Estimates for ideal, clean interfaces

ZrTe(11-20) (P-6m2)/NbN(10-10) (P-6m2) junction by estimated r2SCAN+rVV10 → W_sep 1.58 J/m^2
Sc2O2S(0001) (P63/mmc)/GdGaO3(110) (Pnma) junction by estimated r2SCAN+rVV10 → W_sep 1.21 J/m^2
AuSn(10-11) (P63/mmc)/Nb(111) (Im-3m) junction by estimated r2SCAN+rVV10 → W_sep 3.41 J/m^2
PtIn2(111) (Fm-3m)/AuZn(110) (Pm-3m) junction by estimated r2SCAN+rVV10 → W_sep 1.7 J/m^2
Al5C3N(0001) (P63/mmc)/K2PtCl6(111) (Fm-3m) junction by estimated r2SCAN+rVV10 → W_sep 0.61 J/m^2
R-3m Bi3Se4(0001) on R-3m Sb2Te2Se(0001) by estimated r2SCAN+rVV10 (remark: this method failed a lab check: work of separation) → W_sep 0.29 J/m^2
Ir(100) (Fm-3m)/MgGeAs2(110) (I-42d) junction by estimated r2SCAN+rVV10 (remark: this method failed a lab check: work of separation) → W_sep 3.84 J/m^2
Mo3Te4(10-11) (R-3)/Ti2N(110) (P42/mnm) junction by estimated r2SCAN+rVV10 → W_sep 2.46 J/m^2
Pd2Si(0001) (P-62m)/BAs(111)B (F-43m) junction by estimated r2SCAN+rVV10 (remark: this method failed a lab check: work of separation) → W_sep 2.4 J/m^2
In(001) (I4/mmm)/Zr(10-10) (P63/mmc) junction by estimated r2SCAN+rVV10 → W_sep 2.51 J/m^2
TiO(201) (C2/m)/Ru(10-10) (P63/mmc) junction by estimated r2SCAN+rVV10 → W_sep 4.08 J/m^2
Zr5Si3(10-10) (P63/mcm)/MgTe2(110) (Pa-3) junction by estimated r2SCAN+rVV10 (remark: this method failed a lab check: work of separation) → W_sep 2.36 J/m^2
Cs(110) (Im-3m)/LaZn(100) (Pm-3m) junction by estimated r2SCAN+rVV10 → W_sep 0.55 J/m^2
RuAl(110) coating on BaO-terminated BaSnO3(001) (cubic perovskite structure) by estimated r2SCAN+rVV10 (remark: this method failed a lab check: a work of adhesion's change between two substrates) → W_sep 0.73 J/m^2
BeTe(110) (F-43m)/InGaSb2(100) (P-4m2) [zincblende (110)] junction by estimated r2SCAN+rVV10 → W_sep 0.3 J/m^2
ScAl3(110) (Pm-3m)/InGaAs2(001) (P-4m2) [zincblende (100)] junction by estimated r2SCAN+rVV10 (remark: this method failed a lab check: work of separation) → W_sep 1.72 J/m^2
V8N(100) (P42/mnm)/HfO2(100) (P42/nmc) junction by estimated r2SCAN+rVV10 (remark: this method failed a lab check: work of separation) → W_sep 2.42 J/m^2
LaCuOSe(101) (P4/nmm)/SrCaGe(001) (Pnma) junction by estimated r2SCAN+rVV10 → W_sep 1.04 J/m^2
W5Si3(101) (I4/mcm)/YGe(001) (Cmcm) junction by estimated r2SCAN+rVV10 → W_sep 2.82 J/m^2
YPtSb(110) (F-43m)/LaScO3(001) (Pnma) junction by estimated r2SCAN+rVV10 → W_sep 1.24 J/m^2
VN(100) (Fm-3m)/GaSb(100) (F-43m) junction by estimated r2SCAN+rVV10 (remark: this method failed a lab check: work of separation) → W_sep 0.78 J/m^2
Al(001) coating on CaZrO3(001) (orthorhombic perovskite structure) by estimated r2SCAN+rVV10 (remark: this method failed a lab check: a work of adhesion's change between two substrates) → W_sep 1.37 J/m^2
Cu2SnTe3(010) (Imm2)/K2UO4(001) (I4/mmm) junction by estimated r2SCAN+rVV10 (remark: this method failed a lab check: work of separation) → W_sep 0.26 J/m^2
Pd(110) (Fm-3m)/NbIr3(100) (Pm-3m) junction by estimated r2SCAN+rVV10 → W_sep 4.72 J/m^2